Surrogate-model predictions

Within estimated hybrid DFT (HSE06), diffusion of interstitial arsenic in α-quartz germanium dioxide (1+ charge state) is found to have a migration barrier of 0.94 eV.
Within ML-hybrid DFT (HSE06), diffusion of interstitial tantalum in θ-alumina (3+ charge state) is found to have a migration barrier of 1.8 eV.